These calculated values have been blurred a little, so none is exact

| compound | space group | case | theory | migration barrier (in all three dimensions) [eV] |
|---|---|---|---|---|
| CdTe | F-43m | Mg migration by the interstitial mechanism, zinc-blende, charge +2 | approximate HSE06 | 0.87 |